Estimates for ideal, clean interfaces

formula, functional, remark, result
CaTi2O4 (010) (Cmcm)/Ti8C5 (01-15) (R-3m) stack, ML-predicted r2SCAN+rVV10, -, work of interfacial separation 3.4 J m⁻²
Ag (001)/ZnO (11−20) stack, ML-predicted r2SCAN+rVV10, this method failed a lab check: a work of adhesion's change between two substrates, work of separation (WoS) 1 J m⁻²
AgCl (110) (Fm-3m)/BaMg2As2 (0001) (P-3m1) stack, ML-predicted r2SCAN+rVV10, -, work of interfacial separation 1.3 J m⁻²
KH (110) (Fm-3m)/InS (100) (Pnnm) stack, ML-predicted r2SCAN+rVV10, -, work of interfacial separation 0.9 J m⁻²
RuAl (100) (Pm-3m)/PdS (001) (P4_2/m) stack, ML-predicted r2SCAN+rVV10, this method failed a lab check: work of separation, work of interfacial separation 3.5 J m⁻²
Im-3m Fe(110) on P213 ZrOS(110), ML-predicted r2SCAN+rVV10, this method failed a lab check: work of separation, work of interfacial separation 2 J m⁻²
NdAlO3 (10-14) (R-3c)/AlSb (110) (F-43m) stack, ML-predicted r2SCAN+rVV10, -, work of interfacial separation 1.2 J m⁻²
P-62m Pd2Si(10-10) on F-43m InSb(110), ML-predicted r2SCAN+rVV10, this method failed a lab check: work of separation, work of interfacial separation 1.6 J m⁻²
Fm-3m Ni(111) on P-6m2 GaSe(0001), ML-predicted r2SCAN+rVV10, this method failed a lab check: work of separation, work of interfacial separation 0.9 J m⁻²
P4/nmm CaHBr(001) on C2/m Lu2Si2O7(110), ML-predicted r2SCAN+rVV10, -, work of interfacial separation 0.3 J m⁻²
Na2PtO2 (001) (Immm)/PdS (101) (P4_2/m) stack, ML-predicted r2SCAN+rVV10, -, work of interfacial separation 0.9 J m⁻²
Nb (110) (Im-3m)/PdAs2 (111) (Pa-3) stack, ML-predicted r2SCAN+rVV10, -, work of interfacial separation 3.6 J m⁻²
HoTl (110) (Pm-3m)/FeSn (20-21) (P6/mmm) stack, ML-predicted r2SCAN+rVV10, -, work of interfacial separation 2.1 J m⁻²
LuS (100) (Fm-3m)/TiSe (10-10) (P6_3/mmc) stack, ML-predicted r2SCAN+rVV10, -, work of interfacial separation 0.8 J m⁻²
Fm-3m Fe3Al(100) on C2/m CuAl(10-1), ML-predicted r2SCAN+rVV10, -, work of interfacial separation 3.6 J m⁻²
Cu3Au (111)/ZnF2 (100) stack, ML-predicted r2SCAN+rVV10, "this method has passed no lab check, and failed one on pairs that react", work of separation (WoS) 0.6 J m⁻²
Y4C5 (100) (Pbam)/ZrMo2 (100) (Fd-3m) stack, ML-predicted r2SCAN+rVV10, -, work of interfacial separation 2.4 J m⁻²
Al (110) (Fm-3m)/BaZnOS (011) (Cmcm) stack, ML-predicted r2SCAN+rVV10, this method failed a lab check: work of separation, work of interfacial separation 1 J m⁻²
YSi2 (103) (I4_1/amd)/Ta2B (211) (I4/mcm) stack, ML-predicted r2SCAN+rVV10, -, work of interfacial separation 3.5 J m⁻²
SrMg2Bi2 (10-11) (P-3m1)/CaP (10-10) (P-62m) stack, ML-predicted r2SCAN+rVV10, -, work of interfacial separation 1.1 J m⁻²
Ti3Se4 (10-10) (P6_3/m)/Ba3MgNb2O9 (11-20) (P-3m1) stack, ML-predicted r2SCAN+rVV10, this method failed a lab check: work of separation, work of interfacial separation 1.6 J m⁻²
R-3c TeO3(0001) on P63/mmc WS2(0001), ML-predicted r2SCAN+rVV10, -, work of interfacial separation 0.8 J m⁻²
I4/mcm TlInSe2(100) on P-3m1 La2O3(01-11), ML-predicted r2SCAN+rVV10, -, work of interfacial separation 0.4 J m⁻²
LaGa2 (0001) (P6/mmm)/TaC (100) (Fm-3m) stack, ML-predicted r2SCAN+rVV10, -, work of interfacial separation 1.9 J m⁻²